A fitted model's guesses for possibly hypothetical materials (not first-principles results)

When amorphous W85Te15 oxide is calculated with ML-r²SCAN+rVV10 (remark: a learned potential made the glass), the density is 5.6 g/cm³.
When YO₀.₇N₀.₅₃ glass is calculated with ML-r²SCAN+rVV10 (remark: a learned potential made the glass), the density is 5.0 g/cm³.
When HfO₂-Y₂O₃-La₂O₃-SiO₂ glass (molar ratio 51:15.7:15:18.3) is calculated with ML-r²SCAN+rVV10 (remark: a learned potential made the glass), the density is 6.8 g/cm³.
We ran ML-r2SCAN on glassy Fe₈₀Co₁₁B₉ (remark: a learned potential made the glass) and found that its density is 7.6 g/cm³.
When amorphous Zr56Y44 oxynitride with 10% N is calculated with ML-r²SCAN+rVV10 (remark: a learned potential made the glass), the density is 5.3 g/cm³.
When amorphous Co52P17Ta31 is calculated with ML-r2SCAN (remark: a learned potential made the glass), the density is 11.9 g/cm³.
We ran ML-r²SCAN+rVV10 on amorphous Si41B34La25 oxide (remark: a learned potential made the glass) and found that its density is 3.5 g/cm³.
When TeO₂-Bi₂O₃-Nb₂O₅ glass (molar ratio 74.2:15.1:10.7) is calculated with ML-r²SCAN+rVV10 (remark: a learned potential made the glass), the density is 6.1 g/cm³.
We ran ML-r²SCAN+rVV10 on glassy Si0.9Y0.1OxNy (N/(N+O) = 0.25) (remark: a learned potential made the glass) and found that its density is 2.8 g/cm³.
When amorphous N75Sn16Si9 oxide is calculated with ML-r²SCAN+rVV10 (remark: a learned potential made the glass), the density is 3.7 g/cm³.
We ran ML-r²SCAN+rVV10 on Te₆₈In₃₂ glass (remark: a learned potential made the glass) and found that its density is 5.7 g/cm³.
When Hf₀.₇₅Nb₀.₁₄Si₀.₁₁O₁.₇₇N₀.₂ glass is calculated with ML-r²SCAN+rVV10 (remark: a learned potential made the glass), the density is 8.1 g/cm³.
We ran ML-r²SCAN+rVV10 on Te₄₅Se₂₇Ge₂₁Sn₇ glass (remark: a learned potential made the glass) and found that its density is 5.2 g/cm³.
We ran ML-r²SCAN+rVV10 on amorphous Zn66Ge20W14 oxide (remark: a learned potential made the glass) and found that its density is 5.6 g/cm³.
When Mg₀.₉₂Hf₀.₀₈O₀.₃₁N₀.₅₁ glass is calculated with ML-r²SCAN+rVV10 (remark: a learned potential made the glass), the density is 3.5 g/cm³.
We ran ML-r²SCAN+rVV10 on SiO₂-Y₂O₃-Al₂O₃ glass (molar ratio 63:31.5:5.5) (remark: a learned potential made the glass) and found that its density is 3.9 g/cm³.
We ran ML-r²SCAN+rVV10 on amorphous Al51La25Hf24 oxynitride with 23% N (remark: a learned potential made the glass) and found that its density is 5.8 g/cm³.
When Ge₀.₅₂B₀.₄₈O₀.₄₆N₀.₈₆ glass is calculated with ML-r²SCAN+rVV10 (remark: a learned potential made the glass), the density is 3.5 g/cm³.
When La₂O₃-SiO₂-HfO₂-ZrO₂ glass (molar ratio 37.9:33.1:20.7:8.3) is calculated with ML-r²SCAN+rVV10 (remark: a learned potential made the glass), the density is 5.9 g/cm³.
We ran ML-r²SCAN+rVV10 on SnO₂-In₂O₃-GeO₂ glass (molar ratio 65.5:17:17.5) (remark: a learned potential made the glass) and found that its density is 6.4 g/cm³.
We ran ML-r²SCAN+rVV10 on glassy Ta₆₃Ge₃₇ (remark: a learned potential made the glass) and found that its density is 13.4 g/cm³.
When glassy Fe₄₁Co₂₅Zr₂₃B₁₁ is calculated with ML-r2SCAN (remark: a learned potential made the glass), the density is 7.4 g/cm³.
When Si₀.₉₆Al₀.₀₄O₁.₃₂N₀.₄₄ glass is calculated with ML-r²SCAN+rVV10 (remark: a learned potential made the glass), the density is 2.5 g/cm³.
When amorphous Zn40Hf26In21La13 oxide is calculated with ML-r²SCAN+rVV10 (remark: a learned potential made the glass), the density is 7.1 g/cm³.